Surrogate-model predictions

crystal & system & method & remark & +2/+1 charge-state transition energy above the VBM [eV] \\
\hline
monoclinic HfO2 & Ag at a Hf site next to a missing O atom & ML-estimated HSE06 & shallow levels aren't counted & 0.36 \\